compound  symmetry  method  result
Ag2 Ge1 Se1 Te2  Cmc2_1  ML-r²SCAN and r²SCAN+rVV10  ε_inf 12.8
CdRu(CN2)2  I212121  ML-HSE06  predicted VBM–CBM gap 2.66 eV